Estimated by a model fitted to DFT

We ran estimated r2SCAN+rVV10 on P4/mmm PdHg(101) on Pm-3m YAg(110) and found that its separation work is 2.53 J m-2.

When Hf(0001) on top of rock salt-structured LiCl(110) is calculated with estimated r2SCAN+rVV10 (remark: this method failed a lab check: a work of adhesion's change between two substrates), the ideal work of separation (W_sep) is 0.79 J m-2.